ML-r²SCAN with HSE06 band edges predicts that an interstitial hydrogen atom in AlMg2CuSe4 (No. 121) (growth conditions giving the lowest defect formation energy) (remark: further charges may be stable) has a defect formation energy E^f for a mid-gap Fermi level of 1.8 eV. ML-r²SCAN with HSE06 band edges predicts that a scandium interstitial in Sc2O3 (No. 164) (growth conditions giving the lowest defect formation energy) (remark: further charges may be stable) has a defect formation energy E^f for a mid-gap Fermi level of 0.1 eV. ML-r²SCAN+rVV10 with HSE06 band edges gives Ge on Se's site in ScSiSe3 (R-3) (in the growth that favours it most) (remark: further charges may be stable) a defect formation energy E^f for a mid-gap Fermi level of 2.5 eV. ML-r²SCAN with HSE06 band edges gives copper on the gallium site in Ga2Se3 (No. 9) (growth conditions giving the lowest defect formation energy) (remark: further charges may be stable) a defect formation energy E^f for a mid-gap Fermi level of 0.4 eV. ML-r²SCAN+rVV10 with HSE06 band edges gives a cadmium interstitial in Cd6MnLi2Sr2Te10 (No. 125) (growth conditions giving the lowest defect formation energy) (remark: further charges may be stable) a defect formation energy E^f for a mid-gap Fermi level of 1.4 eV. an ML model of the study of a defect (r²SCAN, against HSE06's band edges) predicts that an interstitial zinc atom in CdTe (No. 186) (remark: further charges may be stable) has a defect formation energy at mid-gap under the most favorable growth conditions of 1.3 eV. ML-r²SCAN+rVV10 with HSE06 band edges predicts that Er on In's site in SrIn2S4 (Fddd) (in the growth that favours it most) (remark: further charges may be stable) has a defect formation energy E^f for a mid-gap Fermi level of 0.9 eV. ML-r²SCAN with HSE06 band edges gives magnesium on the gallium site in Rh2O3(II)-type Ga2O3 (growth conditions giving the lowest defect formation energy) (remark: further charges may be stable) a defect formation energy E^f for a mid-gap Fermi level of 1.3 eV. an ML model of the study of a defect (r²SCAN, against HSE06's band edges) gives an interstitial strontium atom in Y2Si2O7 (No. 12) (remark: further charges may be stable) a defect formation energy at mid-gap under the most favorable growth conditions of 1.7 eV. ML-r²SCAN with HSE06 band edges predicts that antisite indium on the iodine sublattice in InCdIO6 (No. 163) (growth conditions giving the lowest defect formation energy) (remark: further charges may be stable) has a defect formation energy E^f for a mid-gap Fermi level of 6.0 eV. an ML model of the study of a defect (r²SCAN, against HSE06's band edges) predicts that F on Se's site in Zn2Al2Se5 (C2) (remark: further charges may be stable) has a defect formation energy at mid-gap under the most favorable growth conditions of 1.4 eV. ML-r²SCAN with HSE06 band edges predicts that lanthanum on the strontium site in MgSr2BaSi2O8 (No. 164) (growth conditions giving the lowest defect formation energy) (remark: further charges may be stable) has a defect formation energy E^f for a mid-gap Fermi level of -0.6 eV. an ML model of the study of a defect (r²SCAN, against HSE06's band edges) gives tin on the antimony site in MgSb2S4 (No. 62) (remark: further charges may be stable) a defect formation energy at mid-gap under the most favorable growth conditions of 0.3 eV. ML-r²SCAN with HSE06 band edges gives aluminum on the magnesium site in spinel Mg2GeO4 (growth conditions giving the lowest defect formation energy) (remark: further charges may be stable) a defect formation energy E^f for a mid-gap Fermi level of -0.5 eV. an ML model of the study of a defect (r²SCAN+rVV10, against HSE06's band edges) predicts that an interstitial hydrogen atom in Ge2As2Se5 (No. 164) (remark: further charges may be stable) has a defect formation energy at mid-gap under the most favorable growth conditions of 1.1 eV. ML-r²SCAN with HSE06 band edges gives an interstitial hydrogen atom in Ag2SrSiS4 (No. 23) (growth conditions giving the lowest defect formation energy) (remark: further charges may be stable) a defect formation energy E^f for a mid-gap Fermi level of 1.4 eV. ML-r²SCAN+rVV10 with HSE06 band edges gives a vacant selenium site in Mo2Se3S (No. 156) (growth conditions giving the lowest defect formation energy) (remark: further charges may be stable) a defect formation energy E^f for a mid-gap Fermi level of 1.8 eV. ML-r²SCAN with HSE06 band edges gives C on Sb's site in RuSb2 (Pnnm) (in the growth that favours it most) (remark: further charges may be stable) a defect formation energy E^f for a mid-gap Fermi level of 4.0 eV. ML-r²SCAN+rVV10 with HSE06 band edges predicts that interstitial Te in Mg9Be2HgTe12 (P1) (in the growth that favours it most) (remark: further charges may be stable) has a defect formation energy E^f for a mid-gap Fermi level of 1.6 eV. ML-r²SCAN with HSE06 band edges gives Zn on Al's site in AlN (P63mc) (in the growth that favours it most) (remark: further charges may be stable) a defect formation energy E^f for a mid-gap Fermi level of 1.1 eV. ML-r²SCAN with HSE06 band edges predicts that an interstitial hydrogen atom in ZnAs2 (No. 96) (growth conditions giving the lowest defect formation energy) (remark: further charges may be stable) has a defect formation energy E^f for a mid-gap Fermi level of 1.8 eV. an ML model of the study of a defect (r²SCAN, against HSE06's band edges) predicts that magnesium on the indium site in InP (No. 216) (remark: further charges may be stable) has a defect formation energy at mid-gap under the most favorable growth conditions of 0.5 eV. ML-r²SCAN with HSE06 band edges gives strontium on the silver site in AgGeSbO5 (No. 15) (growth conditions giving the lowest defect formation energy) (remark: further charges may be stable) a defect formation energy E^f for a mid-gap Fermi level of 0.1 eV. ML-r²SCAN+rVV10 with HSE06 band edges predicts that sulfur on the arsenic site in Al3Na9Sb2As4 (No. 72) (growth conditions giving the lowest defect formation energy) (remark: further charges may be stable) has a defect formation energy E^f for a mid-gap Fermi level of 0.8 eV. ML-r²SCAN with HSE06 band edges gives an interstitial hydrogen atom in K2CO3 (No. 15) (growth conditions giving the lowest defect formation energy) (remark: further charges may be stable) a defect formation energy E^f for a mid-gap Fermi level of 1.8 eV. ML-r²SCAN+rVV10 with HSE06 band edges predicts that iodine on the tellurium site in GaMg2AgTe4 (No. 121) (growth conditions giving the lowest defect formation energy) (remark: further charges may be stable) has a defect formation energy E^f for a mid-gap Fermi level of 1.0 eV. ML-r²SCAN+rVV10 with HSE06 band edges gives an arsenic interstitial in AuK2As (No. 5) (growth conditions giving the lowest defect formation energy) (remark: further charges may be stable) a defect formation energy E^f for a mid-gap Fermi level of 1.4 eV. an ML model of the study of a defect (r²SCAN, against HSE06's band edges) gives an oxygen interstitial in Cd3Mg4H6Se4O18 (No. 146) (remark: further charges may be stable) a defect formation energy at mid-gap under the most favorable growth conditions of 1.8 eV. ML-r²SCAN with HSE06 band edges gives gallium on the lanthanum site in AlLaO3 (No. 167) (growth conditions giving the lowest defect formation energy) (remark: further charges may be stable) a defect formation energy E^f for a mid-gap Fermi level of 2.6 eV. ML-r²SCAN+rVV10 with HSE06 band edges predicts that K on In's site in Sr3In2P4 (Pnnm) (in the growth that favours it most) (remark: further charges may be stable) has a defect formation energy E^f for a mid-gap Fermi level of 2.1 eV. ML-r²SCAN with HSE06 band edges gives aluminum on the hafnium site in zircon-type HfSiO4 (growth conditions giving the lowest defect formation energy) (remark: further charges may be stable) a defect formation energy E^f for a mid-gap Fermi level of 1.3 eV. an ML model of the study of a defect (r²SCAN, against HSE06's band edges) predicts that an interstitial aluminum atom in SnCdCu2Se2S2 (No. 5) (remark: further charges may be stable) has a defect formation energy at mid-gap under the most favorable growth conditions of 3.0 eV.